# Neural-network predictions for known or invented materials

## GeNi4Sc in No. 216
ML-DFT (r2SCAN) results
interband contribution to ε_2 at 5 eV: 9.1

## HgNaO7PSb2(010) surface in No. 63
ML-DFT (r2SCAN) results
position of filled surface states above the valence band edge: 0.232 eV

## PdY3 in No. 63
ML-DFT (r2SCAN) results
stiffness matrix element C66: 22.1 GPa

## AgAl10Co2Mn4 in No. 162
ML-DFT (r2SCAN) results
largest atom-resolved magnetic moment: 3.07 Bohr magnetons

## a-Ta0.56W0.44O2.72
ML-r²SCAN+rVV10 results
remark: a learned potential made the glass
average cation coordination number: 5.36

## NaNi4Sr in No. 160
ML-DFT (r2SCAN) results
atomic volume: 15.8 Å^3/atom

## As2O6Rb3Sc in No. 164
ML-DFT (r2SCAN) results
phonon free energy at 600 K: -106 meV per atom

## Mn4Zn2As3PO16 in Pmc21
ML-r²SCAN+U+rVV10 results
minimum lattice thermal conductivity: 1.24 W m-1 K-1